Estimated by a model fitted to DFT

Task: estimate the ML-r2SCAN+rVV10 result for Fm-3m Al(111) on I-42d CuAlS2(110) (remark: this method failed a lab check: work of separation).
Answer: work of separation per unit area 0.73 J/m²

Q: What does ML-r2SCAN+rVV10 give for Fd-3m LaNi2(100) on Fm-3m ZrB12(100)?
A: The work of separation per unit area is 3.88 J/m².

Q: What does ML-r2SCAN+rVV10 give for Fm-3m PbSe(110) on R-3m KSmS2(10-14)?
A: The work of separation per unit area is 0.46 J/m².

Task: estimate the ML-r2SCAN+rVV10 result for a cubic scandium trialuminide (110)/tetragonal pentatantalum trisilicide (110) stack.
Answer: work of separation per unit area 3.36 J/m²

Q: What does ML-r2SCAN+rVV10 give for a rock-salt terbium arsenide (100)/tetragonal tellurium dioxide (101) stack (remark: this method failed a lab check: work of separation)?
A: The work of separation per unit area is 1.23 J/m².

Q: What does ML-r2SCAN+rVV10 give for a hexagonal scandium diboride (11-20)/cubic Mg3NF3(100) stack (remark: this method failed a lab check: work of separation)?
A: The work of separation per unit area is 1.41 J/m².

Q: What does ML-r2SCAN+rVV10 give for a hexagonal Hf5Ge3(0001)/trigonal Ge2As2Te5(0001) stack (remark: this method failed a lab check: work of separation)?
A: The work of separation per unit area is 2.55 J/m².

Task: estimate the ML-r2SCAN+rVV10 result for a cubic iridium(110)/trigonal Rb2PtC2(10-10) stack (remark: this method failed a lab check: work of separation).
Answer: work of separation per unit area 0.85 J/m²

Q: What does ML-r2SCAN+rVV10 give for an α2-Ti3Al(20-21)/orthorhombic BaAu2P4(111) stack (remark: this method failed a lab check: work of separation)?
A: The work of separation per unit area is 2.42 J/m².

Q: What does ML-r2SCAN+rVV10 give for a cubic lanthanum antimonide (100)/cubic erbium antimonide (100) stack?
A: The work of separation per unit area is 0.91 J/m².

Task: estimate the ML-r2SCAN+rVV10 result for the titanium aluminide (101)/tellurium dioxide (101) interface (remark: this method failed a lab check: a work of adhesion's change between two substrates).
Answer: interface separation energy 3.26 J/m²

Q: What does ML-r2SCAN+rVV10 give for a CsCl-type PrHg(111)/cubic ZrMo2(111) stack?
A: The work of separation per unit area is 3.61 J/m².